Estimates for ideal, clean interfaces

Calculations on Pm-3m TaIr3(100) on Im-3m Cs(100) with estimated r2SCAN+rVV10 yield a work of separation of 1.55 J/m². Calculations on a cubic LiCl (100)/rhombohedral BaSnF6 (10-10) junction with estimated r2SCAN+rVV10 yield a work of separation of 0.34 J/m². Calculations on a rutile-type RuO2 (100)/orthorhombic CaSnO3 (001) junction with estimated r2SCAN+rVV10 (remark: this method failed a lab check: work of separation) yield a work of separation of 2.36 J/m². With estimated r2SCAN+rVV10, we obtain for an α-Ge3N4 (10-10)/cubic NaCl (100) junction a work of separation of 0.79 J/m². Calculations on a rhombohedral KLaO2 (0001)/orthorhombic ZnCl2 (010) junction with estimated r2SCAN+rVV10 yield a work of separation of 0.3 J/m². Calculations on a cubic SrMg (111)/rhombohedral B13C2 (0001) junction with estimated r2SCAN+rVV10 yield a work of separation of 3.73 J/m². Calculations on Pnma PdSi(101) on Pm-3m CuAu3(110) with estimated r2SCAN+rVV10 yield a work of separation of 2.41 J/m². Calculations on a Cu3Au-type VIr3 (100)/orthorhombic PtGe2 (110) junction with estimated r2SCAN+rVV10 yield a work of separation of 4 J/m². Calculations on a B2 TmTl (110)/monoclinic YTaO4 (001) junction with estimated r2SCAN+rVV10 (remark: this method failed a lab check: work of separation) yield a work of separation of 1.6 J/m². Calculations on a cubic SrZrO3 (100)/B1 LuN (100) junction with estimated r2SCAN+rVV10 yield a work of separation of 1.45 J/m². Calculations on the interface between Sn (100) and antifluorite-type Na2O (111) with estimated r2SCAN+rVV10 (remark: this method failed a lab check: a work of adhesion's change between two substrates) yield a work of separation of 0.43 J/m². Calculations on a γ-Sr2GeSe4 (010)/tetragonal MgF2 (100) junction with estimated r2SCAN+rVV10 yield a work of separation of 0.45 J/m².